# Approximate values from a learned model for possibly hypothetical materials (not simulated directly)

* amorphous molybdenum-iron-niobium (50 at.% Mo, 33 at.% Fe and 17 at.% Nb): ML-DFT (r2SCAN) (remark: a learned potential made the glass) density 9.10 g/cm³
* KCu2O3 (space group R-3m, no. 166): ML-HSE06 with spin-orbit coupling where it matters, averaged at 300 K, over all directions mean hole mass in HSE06 2.31 mₑ
* film of silica(110) (I-42d) on Ca4As2O(001) (I4/mmm): ML-r2SCAN+rVV10 with HSE06 band edges valence offset (film less substrate) -5.03 eV
* amorphous germanium-tellurium-selenium (31 at.% Ge, 20 at.% Te and 49 at.% Se): ML-r2SCAN with HSE06's shift (remark: a learned potential made the glass; this method failed a lab check) predicted Tauc gap 1.11 eV